Neural-network predictions for possibly hypothetical materials

At the ML-r²SCAN level, TaSi2 on O-terminated diamond(111) shows an interfacial energy per unit area (γ_int) of -3.38 J/m^2. According to ML-r²SCAN, the Ti₂Pd/ZnTe(110) metal-semiconductor junction has an interfacial energy per unit area (γ_int) of 0.58 J/m^2. According to ML-r²SCAN, the WB₂/diamond(001) metal-semiconductor junction has an interfacial energy per unit area (γ_int) of 4.32 J/m^2. At the ML-r²SCAN level, the Au₂Ga/GaAs(001) metal-semiconductor junction shows an interfacial energy per unit area (γ_int) of 0.53 J/m^2. At the ML-r²SCAN level, the MoN/c-BN(110) metal-semiconductor junction shows an interfacial energy per unit area (γ_int) of -0.25 J/m^2. According to ML-r²SCAN, the NbRh/GaP(110) metal-semiconductor junction has an interfacial energy per unit area (γ_int) of 0.38 J/m^2. According to ML-r²SCAN, the Zr₅Pb₃/Ge(111) metal-semiconductor junction has an interfacial energy per unit area (γ_int) of -0.34 J/m^2. According to ML-r²SCAN, the ScIr/6H-SiC(0001̄) metal-semiconductor junction has an interfacial energy per unit area (γ_int) of 1.73 J/m^2.